A vacant Hf site in HfOS (hafnium oxysulfide) [P2$_{1}$3, cubic] (in the growth that favours it most) was studied in ML-r2SCAN with HSE06 band edges (remark: further charges may be stable), where its formation energy ΔE$_{f}$ with the Fermi level at the center of the bandgap equals 4.18 eV.
Within ML-r2SCAN, Y2TaNiC [P4/mmm] is found to have an estimated band gap of 0.00 eV.
Within ML-r2SCAN, Si-In-O glass (cation ratio Si:In = 68:32) (remark: a learned potential made the glass) is found to have a ΔE$_{f}$ of -2.65 eV/atom.
F-43m ZnS(110) on F-43m GaAs(111)A, fit 3 was studied in ML-r2SCAN+rVV10 with HSE06 band edges, where its hole barrier from ZnS into GaAs equals -1.45 eV.
the In$_{0.5}$Al$_{0.0625}$Ga$_{0.4375}$As/In$_{0.875}$Ga$_{0.125}$As$_{0.875}$P$_{0.125}$ heterojunction, strained to InP (110) was studied in ML-HSE06+SOC (remark: this method failed a lab check), where its electron barrier from In$_{0.5}$Al$_{0.0625}$Ga$_{0.4375}$As into In$_{0.875}$Ga$_{0.125}$As$_{0.875}$P$_{0.125}$ equals -0.10 eV.
Within ML-r2SCAN+rVV10, Nb-Bi-O glass (cation ratio Nb:Bi = 69:31) (remark: a learned potential made the glass) is found to have a Young's modulus of 61 GPa.
A Cr substitutional on Ge in Ge$_{3}$N$_{4}$ (germanium nitride) [P6$_{3}$/m, hexagonal] was studied in ML-HSE06 (remark: further charges may be stable), where its (0/1+) defect level above the top of the valence band equals 0.80 eV.
Rb$_{7}$NaFe$_{16}$F$_{56}$ [P$\bar{3}$1m, trigonal] was studied in ML-r2SCAN+U, where its shear modulus μ equals 21.3 GPa.
Within ML-r2SCAN, Ge2SeTe [P21/m] is found to have an ε$_{∞}$ (r2SCAN) of 22.4.
LiCu$_{7}$Ga$_{8}$O$_{16}$ [P4$_{2}$/mmc, tetragonal] was studied in ML-r2SCAN (remark: without LO-TO splitting), where its highest phonon wavenumber at q = 0 (without LO–TO splitting) equals 777 cm⁻¹.
Au alloyed with Pb (T = 750 K) was studied in ML-r2SCAN, where its GB segregation free energy equals -0.45 eV.
the Co$_{2}$Cu(102) surface [I4/mmm, tetragonal] was studied in ML-r2SCAN, where its E$_{surf}$ equals 2.25 J/m².
Within an ML model of a dielectric-dependent hybrid+SOC, the Ca$_{0.5}$Pb$_{0.5}$Zr$_{0.5}$Hf$_{0.5}$O$_{3}$/KTaO$_{3}$ heterojunction, strained to YAl$_{0.5}$Lu$_{0.5}$O$_{3}$ (001) (remark: this method failed a lab check) is found to have an electron barrier from Ca$_{0.5}$Pb$_{0.5}$Zr$_{0.5}$Hf$_{0.5}$O$_{3}$ into KTaO$_{3}$ of -1.79 eV.
Within ML-r2SCAN+rVV10, the K$_{2}$CuAs(100) surface [Cmcm, orthorhombic] is found to have an E$_{surf}$ of 0.36 J/m².
amorphous As51Be49 oxynitride with 30% N was studied in an ML model of a learned potential, where its density ρ equals 3.75 g cm⁻³.
Within ML-DD-RSH-CAM, As on P's site in Li4Cu2AsP [Pmn21] (remark: further charges may be stable) is found to have a (0/1+) defect level above the top of the valence band of 0.01 eV.